Estimates from a network trained on simulations for possibly hypothetical materials.

1. CsMoS₂O₈ (#147): ML-HSE06 estimated E_g 4.29 eV
2. Mg2(NH3)Te (P3m1): ML-G0W0 with spin-orbit coupling estimated E_g 2.90 eV
3. HfZn₂Cs₂SeS₄ (#15): ML-HSE06 estimated E_g 1.58 eV
4. In3FeAlS7 (Pbcm): ML-HSE06 estimated E_g 1.91 eV
5. In3YV4O16 (C222): ML-HSE06 estimated E_g 4.44 eV
6. Al₄Sb₂Te₃ (#44): ML-HSE06 estimated E_g 1.64 eV
7. Co₇Mn₉Li₇O₃₂ (#160): ML-HSE06 estimated E_g 2.92 eV
8. PuSrCl₆ (#12): ML-HSE06 estimated E_g 2.61 eV
9. NaLiTa2ZnO7 (Pc): ML-HSE06 estimated E_g 4.37 eV
10. Zn3As2Se6 (I-43m): ML-HSE06 estimated E_g 2.59 eV
11. ZnAuS₂ (#122): ML-HSE06 estimated E_g 0.00 eV
12. C₃H₁₀BaNO₉P₃ (#2): ML-GW (G₀W₀@r2SCAN) estimated E_g 9.01 eV
13. Zn₃CdSi₄P₈ (#81): an ML model of an optimally tuned hybrid with spin-orbit coupling estimated E_g 2.12 eV
14. SnCdNa₂Se₄ (#82): ML-HSE06 estimated E_g 2.31 eV
15. RuSeP (#31): ML-HSE06 estimated E_g 0.12 eV
16. Sr₄MoGa₈Ag₇S₁₂ (#1): ML-HSE06 estimated E_g 0.75 eV